Estimated by a model fitted to DFT

Formula; Method; Remark; Work of separation [J/m2]
Pt(100)/cubic CdS(100); surrogate r2SCAN+rVV10; this method failed a lab check: work of separation; 2.6